Machine-learning estimates for materials that may not exist:

At the ML-r²SCAN+rVV10 level, Sb2SO2F10 (space group No. 147) (evaluated at temperature T = 300 K) shows a phonon thermal diffusivity of 0.349 mm²/s. According to ML-r2SCAN, the bismuth indium oxide BiInO3 (space group No. 185) (evaluated at temperature T = 300 K) has a phonon thermal diffusivity of 1.77 mm²/s. According to ML-r2SCAN, PbAuTeO6 (space group No. 15) (evaluated at temperature T = 300 K) has a phonon thermal diffusivity of 1.81 mm²/s. According to ML-r2SCAN, Sr2Li7Br2O4F3 (space group No. 12) (evaluated at temperature T = 300 K) has a phonon thermal diffusivity of 0.77 mm²/s. At the ML-r2SCAN level, Y2Ag2Mo3WO16 (space group No. 12) (evaluated at temperature T = 300 K) shows a phonon thermal diffusivity of 0.50 mm²/s. According to ML-r2SCAN, Rb2Li2P2S6 (space group C2/m) (at 300 K) has a phonon thermal diffusivity of 0.60 mm²/s. At the ML-r2SCAN level, the calcium platinum chloride CaPtCl6 (space group No. 148) (evaluated at temperature T = 300 K) shows a phonon thermal diffusivity of 0.83 mm²/s. At the ML-r²SCAN+U level, the rubidium molybdenum oxide Rb6Mo2O9 (space group No. 225) (evaluated at temperature T = 300 K) shows a phonon thermal diffusivity of 0.383 mm²/s.